Values estimated by a neural network for materials that may not exist (not first-principles results):

[ML-r2SCAN+rVV10] AlP3O9 in #9: predicted band gap = 6.7 eV
[ML-HSE06+SOC] interface of Ga0.3125In0.6875P with Ga0.5625Al0.4375Sb, coherently strained to (001)-oriented GaSb (remark: this method failed a lab check): barrier height for holes going from In0.6875Ga0.3125P to Al0.4375Ga0.5625Sb = -0.5 eV